Machine-learning estimates, not calculations

Crystal & Symmetry & Case & Theory & Remark & Result \\
\hline
MgO & Fm-3m & Se migration by the vacancy mechanism, rock-salt, on O's site, paired with a vacancy of O, charge +2 & ML-DFT-HSE06 & - & migration barrier 2.76 eV \\
cubic diamond (carbon) & - & P(C)–Nᵢ & ML-DFT-HSE06 & - & association energy for P(C)• + Nᵢ′ ⇌ (P(C)-Nᵢ)× (positive means attraction) 1.84 eV \\
alpha-quartz germania & - & Ti(Ge)–Niᵢ & estimated DFT-HSE06 & - & association energy for Ti(Ge)× + Niᵢ× ⇌ (Ti(Ge)-Niᵢ)× (positive means attraction) 0.14 eV \\
gallium(III) nitride (GaN) & - & interstitial S (Sᵢ) diffusion, charge state -2 & ML-predicted DFT-HSE06 & - & migration barrier 1.27 eV \\
quartz (silicon dioxide) & No. 154 & F(O)–Li(Si) & ML-predicted DFT-HSE06 & shallow levels aren't counted & (2+/1+) double donor level below the conduction band 7.36 eV \\
4H-SiC & P63mc & Be on C's site next to Pt on Si's site & ML-DFT-HSE06 & shallow levels aren't counted & acceptor ionization energy (0/1-) 1.52 eV \\
IGZO (InGaZnO₄) & No. 10 & Lu(Zn)–Fᵢ, chemically ordered alloy & ML-estimated DFT-HSE06 & - & association energy for neutral pair from neutral constituents (positive means attraction) 2.98 eV \\
cubic zinc sulphide & - & Na(Zn)–Sb(Zn) & estimated DFT-HSE06 & - & association energy for neutral pair from neutral constituents (positive means attraction) 3.01 eV \\
hafnon (hafnium orthosilicate) & - & V(Si)–Cᵢ & ML-predicted DFT-HSE06 & - & association energy for Fermi level at the valence band maximum (positive means attraction) 3.33 eV \\
HfZrO4 & Pc & Sr on Hf's site next to W on Zr's site, an ordered alloy & estimated DFT-HSE06 & - & association energy for Sr(Hf)′′ + W(Zr)• ⇌ (Sr(Hf)-W(Zr))′ (positive means attraction) 0.63 eV \\
monoclinic hafnia & - & Nb(Hf)–Zr(Hf) & ML-DFT-HSE06 & - & association energy for Nb(Hf)′ + Zr(Hf)× ⇌ (Nb(Hf)-Zr(Hf))′ (positive means attraction) 0.02 eV \\
indium(III) oxide (In₂O₃) & No. 206 & interstitial Sn (Snᵢ) diffusion, bixbyite, charge state +2 & estimated DFT-r2SCAN & - & migration barrier 1.38 eV \\
corundum (aluminum oxide) & - & F(O)–Sn(Al) & ML-predicted DFT-HSE06 & - & association energy for neutral pair from neutral constituents (positive means attraction) 3.73 eV \\
beta-Si3N4 & P63/m & Sn on Si's site next to Zr on Si's site & ML-estimated DFT-HSE06 & - & association energy for Sn(Si)× + Zr(Si)× ⇌ (Sn(Si)-Zr(Si))× (positive means attraction) -0.09 eV \\
hexagonal La2O3 & P-3m1 & P on O's site next to Y on La's site & ML-predicted DFT-HSE06 & - & association energy for Fermi level in the middle of the gap (positive means attraction) 0.46 eV \\
zirconium mononitride (ZrN) & No. 225 & vacancy-mediated vanadium diffusion on the N sublattice, rock-salt & surrogate DFT-r2SCAN & - & migration barrier 3.7 eV \\